Surrogate-model predictions for possibly hypothetical materials.

| crystal | theory | remark | result |
|---|---|---|---|
| melt-quenched amorphous Ge5Sb23S72 (at.%) | ML-HSE | a learned potential made the glass | estimated gap without tail states 2.2 eV |
| amorphous Si20Ge18Te62 | ML-HSE | a learned potential made the glass | estimated gap without tail states 1.5 eV |
| amorphous Si39Ti33Mg28 oxide | ML-r²SCAN | a learned potential made the glass | estimated gap with tail states 3.1 eV |
| melt-quenched amorphous Ge41As10Se49 (at.%) | ML-r²SCAN+D3 | a learned potential made the glass | estimated gap without tail states 1.5 eV |
| melt-quenched amorphous Si0.91Mg0.09O1.59N0.22 | ML-r²SCAN | a learned potential made the glass | estimated gap with tail states 4.1 eV |
| melt-quenched amorphous Ge28Si10Te17Se45 (at.%) | ML-HSE | a learned potential made the glass | estimated gap without tail states 1.9 eV |
| amorphous As22Ge26Se47S5 | ML-r²SCAN+D3 | a learned potential made the glass | estimated gap without tail states 1.6 eV |
| melt-quenched amorphous Si0.64Ta0.31Ti0.05O1.57N0.39 | ML-HSE | a learned potential made the glass | estimated gap with tail states 3.5 eV |
| melt-quenched amorphous Ga18Ge13Si50Se19 (at.%) | ML-r²SCAN+D3 | a learned potential made the glass | estimated gap without tail states 1.6 eV |
| melt-quenched amorphous Si45Se55 (at.%) | ML-HSE | a learned potential made the glass | estimated gap without tail states 2.6 eV |
| melt-quenched amorphous Si0.49Ta0.31Al0.2O1.03N0.69 | ML-r²SCAN | a learned potential made the glass | estimated gap with tail states 2.5 eV |
| amorphous Sb55Sc45 oxynitride with 40% N | ML-HSE | a learned potential made the glass | estimated gap with tail states 2.8 eV |
| amorphous Ti64As36 oxynitride with 24% N | ML-r²SCAN | a learned potential made the glass | estimated gap with tail states 2.1 eV |
| amorphous Mg55Si28Sr17 oxide | ML-HSE | a learned potential made the glass | estimated gap with tail states 5.0 eV |
| melt-quenched amorphous Si0.78Al0.22O1.54N0.23 | ML-HSE | a learned potential made the glass | estimated gap with tail states 5.2 eV |
| melt-quenched amorphous Si0.72Al0.28O0.93N0.62 | ML-r²SCAN | a learned potential made the glass | estimated gap with tail states 3.6 eV |
| melt-quenched amorphous Ge44Si12S44 (at.%) | ML-HSE | a learned potential made the glass | estimated gap without tail states 2.0 eV |
| melt-quenched amorphous Ga13Ge36Se51 (at.%) | ML-r²SCAN+D3 | a learned potential made the glass | estimated gap without tail states 1.6 eV |
| melt-quenched amorphous La2O3–SiO2–TiO2 (68.1 mol% La2O3, 23.5 mol% SiO2, 8.4 mol% TiO2) | ML-HSE | a learned potential made the glass | estimated gap with tail states 5.0 eV |
| amorphous Si14Ge7Te59Se20 | ML-r²SCAN+D3 | a learned potential made the glass | estimated gap without tail states 1.2 eV |
| amorphous Pt45La42Ti13 oxide | ML-r²SCAN | a learned potential made the glass | estimated gap with tail states 2.9 eV |
| melt-quenched amorphous SiO2–TiO2 (71 mol% SiO2, 29 mol% TiO2) | ML-HSE | a learned potential made the glass | estimated gap with tail states 4.9 eV |
| amorphous Y45Ga44Si11 oxide | ML-r²SCAN | a learned potential made the glass | estimated gap with tail states 3.9 eV |
| melt-quenched amorphous Ge9Si21Sb7Se57S6 (at.%) | ML-HSE | a learned potential made the glass | estimated gap without tail states 2.6 eV |
| amorphous As65Sr24Y11 oxynitride with 17% N | ML-r²SCAN | a learned potential made the glass | estimated gap with tail states 3.0 eV |
| melt-quenched amorphous SiO2–Y2O3 (90.7 mol% SiO2, 9.3 mol% Y2O3) | ML-r²SCAN | a learned potential made the glass | estimated gap with tail states 4.9 eV |
| amorphous Si18Sb23S59 | ML-r²SCAN+D3 | a learned potential made the glass | estimated gap without tail states 2.1 eV |
| melt-quenched amorphous Si21As12Se67 (at.%) | ML-r²SCAN+D3 | a learned potential made the glass | estimated gap without tail states 2.1 eV |
| amorphous Mg55Sb45 oxynitride with 8% N | ML-HSE | a learned potential made the glass | estimated gap with tail states 3.5 eV |
| melt-quenched amorphous Mg0.63Al0.22La0.15O0.86N0.22 | ML-HSE | a learned potential made the glass | estimated gap with tail states 3.4 eV |
| melt-quenched amorphous SiO2–La2O3–Ta2O5 (63.9 mol% SiO2, 23.8 mol% La2O3, 12.2 mol% Ta2O5) | ML-r²SCAN | a learned potential made the glass | estimated gap with tail states 4.2 eV |
| melt-quenched amorphous SiO2–La2O3–Ta2O5–Al2O3 (46.2 mol% SiO2, 23.1 mol% La2O3, 22.3 mol% Ta2O5, 8.5 mol% Al2O3) | ML-r²SCAN | a learned potential made the glass | estimated gap with tail states 4.1 eV |